| formula | symmetry | case | theory | remark | result |
|---|---|---|---|---|---|
| In0.5625Ga0.4375As0.3125P0.6875/AlAs0.1875Sb0.8125 heterostructure on a (001) In0.425Ga0.575As substrate | - | - | ML-HSE06 + spin-orbit coupling | this method failed a lab check | valence band discontinuity ΔEv (positive if higher in In0.5625Ga0.4375As0.3125P0.6875) -0.59 eV |
| LiF(100)/GeS(001) heterojunction | - | - | ML-r2SCAN+rVV10 with HSE06 band edges | - | valence band discontinuity ΔEv (positive if higher in LiF) -4.42 eV |
| Pm2Ta2Tc3Mo3Br37 | C2/m | - | ML-r2SCAN+rVV10 | - | ΔEf -1.01 eV per atom |
| amorphous Mg2Nd2O5 on GaN | - | - | ML-r2SCAN with hybrid band edges | a learned potential made the glass; this method failed a lab check; 4f levels left out | conduction band discontinuity ΔEc (positive if higher in Mg2Nd2O5) 1.28 eV |
| orthorhombic ScSbO3 | Pnma, orthorhombic | - | ML-r2SCAN+rVV10 | - | me* 0.92 m0 |
| triclinic Mn2In4Fe2Co2O15 | P-1, triclinic | - | ML-r2SCAN and HSE06 | - | optical permittivity ε_opt 5.42 |
| tetragonal Sr2Au7Sb | P-4m2, tetragonal | - | ML-r²SCAN | - | predicted E_gap 0.00 eV |
| ZrGa2/AlGaN2(0001) | - | - | ML-r²SCAN | - | energy per unit interface area 1.19 J m-2 |
| trigonal La2O3 | P-3m1, trigonal | Ir interstitial defect (Ir_i) | an ML model of the study of a defect (r2SCAN, against HSE06's band edges) | further charges may be stable | formation energy of the defect with the Fermi level at mid-gap, under growth conditions that favour it 4.26 eV |
| monoclinic ordered In0.75Al0.25N | Cm, monoclinic | Sn incorporated on the In sublattice (Sn_In) | ML-DD-RSH-CAM | further charges may be stable | (0/+) defect level above the top of the valence band 1.54 eV |
| monoclinic LaTaO4 | C2/c, monoclinic | - | ML-r²SCAN | - | static relative permittivity 22.5 |
| tetragonal Al2CrPd6 | I4/mmm, tetragonal | neutral missing Cr atom (V_Cr), Cr-rich chemical potentials | ML-r²SCAN | - | E_form 1.08 eV |
| 1L-phosphorene/Fe(100) | - | - | ML-r2SCAN+rVV10 | - | energy per unit area to separate the interface into unrelaxed slabs 4.48 J m-2 |
| 1L-PtSe2/Ru(11-20) | - | - | ML-r2SCAN+rVV10 | - | energy per unit area to separate the interface into unrelaxed slabs 3.88 J m-2 |
| monoclinic Rb2KTlF4 (111) | P2/m, monoclinic | - | ML-r²SCAN | - | ionization potential 4.97 eV |
| Nb3VRu4 | P4/mmm | - | ML-r²SCAN | - | intraband plasma frequency 4.58 eV |
| 1L-PdS2/HfTe2 | - | - | ML-r2SCAN+rVV10 with HSE06 band edges | this method failed a lab check | Schottky barrier Φn 0.87 eV |
| amorphous Y86Fe14 oxide | - | - | ML-r2SCAN+rVV10 | a learned potential made the glass | mass density (ρ) 5.14 g/cm^3 |
| In0.625Ga0.375P/In0.3125Al0.5Ga0.1875As heterostructure on a (001) GaSb substrate | - | - | ML-HSE06 + spin-orbit coupling | this method failed a lab check | conduction band discontinuity ΔEc (positive if higher in In0.3125Al0.5Ga0.1875As) 0.17 eV |
| TaN/AlGaN2(000-1) | - | - | ML-r2SCAN with HSE06 band edges | this method failed a lab check | Schottky barrier Φn 1.88 eV |
| hexagonal Ba5(PO4)3Cl | P63/m, hexagonal | - | ML-r²SCAN | - | hole effective mass mp* 7.3 m0 |
| triclinic Si11H9N5In | P-1, triclinic | - | ML-r2SCAN+rVV10 | - | me* 1.55 m0 |
| monoclinic Be(N3)2 | P21/c, monoclinic | neutral missing N atom (V_N), N-rich chemical potentials | ML-r2SCAN+rVV10 | - | E_form 0.36 eV |
| orthorhombic Cd2GaAsS2 | Cmc21, orthorhombic | - | ML-r2SCAN+rVV10, without spin-orbit coupling, over all directions | - | me* 0.127 m0 |